Estimated by a model fitted to DFT

[ML-estimated r2SCAN+rVV10] Cu2CdSiTe4(110) [I-42m] covered by LuPd(110) [Pm-3m] (remark: this method failed a lab check: work of separation): work of separation = 1.7 J/m²
[ML-estimated r2SCAN+rVV10] TaB(010) [Cmcm] covered by Ti2GaC(10-10) [P63/mmc]: work of separation = 4.65 J/m²
[ML-estimated r2SCAN+rVV10] Ce(111)/MoC(10−10) stack (remark: this method has passed no lab check, and failed one on pairs that react): work of separation = 4.36 J/m²
[ML-estimated r2SCAN+rVV10] P63/mmc Ti2GaC(0001) on C2/m Ga4GeO8(001) (remark: this method failed a lab check: work of separation): work of separation = 4.29 J/m²
[ML-estimated r2SCAN+rVV10] V3Sn(111) [Pm-3n] covered by TaSe3(10-1) [P21/m]: work of separation = 2.29 J/m²
[ML-estimated r2SCAN+rVV10] TiSi2(001) [Cmcm] covered by ErMg(100) [Pm-3m]: work of separation = 2.75 J/m²
[ML-estimated r2SCAN+rVV10] Cd(0001) on Si3N4(10−10) (β-silicon nitride structure) (remark: this method failed its lab check): work of separation = 0.77 J/m²
[ML-estimated r2SCAN+rVV10] NdRhO3(100) [Pnma] covered by ScRh3(110) [Pm-3m] (remark: this method failed a lab check: work of separation): work of separation = 3.41 J/m²
[ML-estimated r2SCAN+rVV10] BaTiO3(11-20) [R3m] covered by Ca3PN(110) [Pm-3m]: work of separation = 0.83 J/m²
[ML-estimated r2SCAN+rVV10] NiSi(001) [Pnma] covered by LaTe(100) [Fm-3m]: work of separation = 1.7 J/m²
[ML-estimated r2SCAN+rVV10] Os(0001) [P63/mmc] covered by Hf(10-10) [P63/mmc]: work of separation = 5.27 J/m²
[ML-estimated r2SCAN+rVV10] Ca4Al6O13(100) [I-43m] covered by Fe(100) [Im-3m] (remark: this method failed a lab check: work of separation): work of separation = 0.82 J/m²